Estimates from a network trained on simulations for materials that may not exist:

- Tb₂Re₂W₃C₄ (space group C2/m): ML-r2SCAN (remark: 4f levels left out) predicted band-gap energy 0.00 eV
- CsKZnFe₁₁O₁₅ (space group P1̄): ML-r2SCAN+U predicted band-gap energy 1.19 eV
- LaNiAuSi₂ (space group I4̄m2): ML-r2SCAN predicted band-gap energy 0.00 eV
- CdInF5 (space group P63/mmc): ML-r2SCAN predicted band-gap energy 4.13 eV
- Rb2Ce2SnS6 (space group C2/m): ML-r2SCAN+rVV10 predicted band-gap energy 0.55 eV
- KNaPuCl6 (space group P-6m2): ML-r2SCAN+rVV10 predicted band-gap energy 1.12 eV
- TlBa2O4 (space group I4/mmm): ML-r2SCAN predicted band-gap energy 0.00 eV
- ordered Ba₀.₈Sr₀.₂ZrO₃ (space group R3̄m): ML-r2SCAN predicted band-gap energy 3.75 eV
- ZnScCrTe₄ (space group P2₁/c): ML-r2SCAN predicted band-gap energy 0.28 eV
- Sr₂ScVCr₂O₉ (space group P1): ML-r2SCAN+U predicted band-gap energy 1.26 eV
- La3Co2BiC9 (space group I4mm): ML-r2SCAN+rVV10 predicted band-gap energy 0.00 eV
- AuIn2GaO5 (space group P-3m1): ML-r2SCAN predicted band-gap energy 0.12 eV